A fitted model's guesses (not simulated directly):

[ML-r²SCANh] Na2W2O7 (P21/c, monoclinic): electronic permittivity = 3.84
[ML-r²SCAN and r²SCAN+rVV10] Zn3CdSn4Se7S5 (P1, triclinic): electronic permittivity = 6.73
[ML-HSE06 hybrid DFT] AlGa4Si3Te6Se2 (Amm2, orthorhombic): electronic permittivity = 8.02
[ML-HSE06 hybrid DFT] Na3SbSe4 (I-43m): electronic permittivity = 5.24
[ML-HSE06 hybrid DFT] ThAgAsO (P4/nmm, tetragonal): electronic permittivity = 12.1
[ML-r2SCAN meta-GGA] TlGaSi2O6 (P21/c, monoclinic): electronic permittivity by r2SCAN = 3.06
[ML-r²SCAN and r²SCAN+rVV10] BaCdSe2 (P3m1): electronic permittivity = 5.76
[ML-r2SCAN meta-GGA] CaAl2As2O7 (R32, rhombohedral): electronic permittivity = 2.97
[ML-r²SCAN and r²SCAN+rVV10] Sr3SnS4 (I-43m, cubic): electronic permittivity = 5.86
[ML-r2SCAN meta-GGA] LiPaNpO6 (P21, monoclinic): electronic permittivity by r2SCAN = 4.90
[ML-r2SCAN meta-GGA] La4Gd3AlSe12 (P-1, triclinic): electronic permittivity = 7.68
[ML-r2SCAN meta-GGA] Al2Si2O7 (Pmmn, orthorhombic): electronic permittivity = 2.67
[ML-HSE06 hybrid DFT] Na6Fe4Co3P3Se11 (P213): electronic permittivity = 7.69
[ML-HSE06 hybrid DFT] RbInTe2 (I-42d, tetragonal): electronic permittivity = 5.64
[ML-r²SCAN+U and HSE06] NiTeO4 (Cmcm): electronic permittivity = 3.78
[ML-HSE06 hybrid DFT] Ba3Sc2P4 (P63/mmc, hexagonal): electronic permittivity = 7.71
[ML-HSE06 hybrid DFT] Zn2WSe4 (I-42m, tetragonal): electronic permittivity = 7.00
[ML-r²SCAN and r²SCAN+rVV10] BaAg2(CO3)2 (P-3): electronic permittivity = 3.06
[ML-r2SCAN meta-GGA] Sr2PBr (R-3m, rhombohedral): electronic permittivity = 4.81
[ML-r2SCAN meta-GGA] BaSr2Cd4Se5S2 (Cmc21, orthorhombic): electronic permittivity by r2SCAN = 5.69
[ML-HSE06 hybrid DFT] HoVO3 (Pnma, orthorhombic): electronic permittivity = 4.68
[ML-r2SCAN meta-GGA] Th2COTe (I-4m2): electronic permittivity = 9.8
[ML-HSE06 hybrid DFT] Sn2SeI2 (R-3m, rhombohedral): electronic permittivity = 10.6
[ML-HSE06 hybrid DFT] BaTb2O4 (Cmcm, orthorhombic): electronic permittivity = 3.81
[ML-r2SCAN meta-GGA] La3Sc2BiO9 (C2): electronic permittivity = 4.89
[ML-HSE06 hybrid DFT] AgAlSSe (Cc): electronic permittivity = 5.41
[ML-r2SCAN meta-GGA] Mg2ZnGe3O9 (Pm, monoclinic): electronic permittivity = 3.40
[ML-r2SCAN meta-GGA] Na2O (Pn-3m, cubic): electronic permittivity by r2SCAN = 2.80
[ML-r²SCANh] SrY4Tc4SeO18 (Fd-3m, cubic): electronic permittivity = 5.80
[ML-HSE06 hybrid DFT] NdAgCl4 (P3, trigonal): electronic permittivity = 3.64
[ML-r2SCAN meta-GGA] BaLi6Lu2Cd2Cl18 (P-1): electronic permittivity by r2SCAN = 2.92
[ML-r2SCAN meta-GGA] Ca3SnTi2O9 (P21/c, monoclinic): electronic permittivity = 4.86